1. Ca3Mg9BiSb4As3 (P-1, No. 2): ML-r²SCAN+rVV10 energy of formation -0.81 eV/atom
2. Sr2Ca6Zr3TiW4N16 (C2/m): ML-r2SCAN energy of formation -1.32 eV/atom
3. Cu3Au(111) on a Si-ended Mo5Si3(110) substrate: ML-r²SCAN+rVV10 (remark: this method failed a lab check) work of separation 2.79 J/m²
4. double-layer Pt2SbS2: ML-r²SCAN+rVV10 (remark: this method failed a lab check) work of separation 0.545 J/m²
5. ZnAl7As8 (F-43m, No. 216): ML-r2SCAN energy of formation -0.53 eV/atom
6. double-layer PI3: ML-r²SCAN+rVV10 (remark: this method failed a lab check) work of separation 0.202 J/m²
7. Ca2PdGe3 (P-6m2): ML-r2SCAN shear modulus 34.7 GPa
8. 1L GeS/Ti2CCl2 interface: ML-r²SCAN+rVV10 unrelaxed work of separation 0.25 J/m²
9. LaSc0.25Lu0.75O3–LaGa0.25Al0.75O3 heterointerface, strained to YGa0.75Sc0.25O3 (001): an ML model of a dielectric-dependent hybrid+SOC (remark: this method failed a lab check) hole barrier from the first layer into the second 0.53 eV
10. SrTiO3–KSbO3 heterointerface, strained to LaScO3 (001): an ML model of a dielectric-dependent hybrid+SOC (remark: this method failed a lab check) electron barrier from the first layer into the second -2.39 eV
11. Bi2(SeO3)3 (P21/c), La on Bi's site, in the growth that favours it most: ML-r²SCAN with HSE06 band edges (remark: further charges may be stable) formation energy with Fermi level in mid gap 0.06 eV
12. Pr2Mn3Sb4Se12 (P-1, No. 2): ML-r2SCAN hole mass 1.63 m_e
13. amorphous 39.6Y2O3·34.9Ta2O5·14.2La2O3·11.3SiO2: ML-r2SCAN (remark: a learned potential made the glass) predicted gap with tail states 4.03 eV
14. BaSe(100) on a 4H SiC(10-10) substrate: ML-r²SCAN+rVV10 with HSE06 band edges valence offset (film less substrate) -0.33 eV
15. Sr2HfO4 (Pbam, No. 55): ML-r²SCAN+rVV10, quasi-harmonic to first order mean linear thermal expansion at 300 K by r2SCAN 9.9 10⁻⁶/K
16. Mn3Cr3Cd4In3S19 (P4_122, No. 91): ML-r2SCAN predicted band gap 0.24 eV